# Output of a DFT surrogate for materials that may not exist (not first-principles results)

Calculations on LaTiSbO$_{6}$ (Pna2$_{1}$, orthorhombic) with ML-r²SCANh (remark: without LO-TO splitting) yield a top zone-centre optical mode of 800 cm^-1. Calculations on a (100) slab of TlBiTe$_{2}$ (Fd$\bar{3}$m, cubic) with ML-r²SCAN+rVV10 yield a valence band maximum below the vacuum level of 4.74 eV. With ML-r²SCAN+rVV10, we obtain for CsKAgP (P21/m) an orientation-averaged linear expansion coefficient α(300 K) of 23.4 ppm/K. Calculations on a (100) slab of Fe$_{4}$O$_{5}$ (I4/m, tetragonal) with ML-r2SCAN yield a WF of 4.23 eV. Calculations on the (010) surface of Sr2ZrSnSi2O10 (P-1) with ML-r2SCAN yield a valence band maximum below the vacuum level of 6.19 eV. Calculations on a (100) slab of CsLiBaP$_{2}$O$_{7}$ (P2$_{1}$/c, monoclinic) with ML-r2SCAN yield a r²SCAN adsorption energy of F of 1.37 eV. With ML-HSE06, we obtain for a (110) slab of FrY$_{2}$BiF$_{10}$ (Cmmm, orthorhombic) (from the bulk band edges) a valence band maximum below the vacuum level of 8.31 eV. Calculations on monolayer antimonene on Bi(0001) with ML-r²SCAN+rVV10 yield a work per unit area to rigidly separate the interface of 0.31 J m⁻².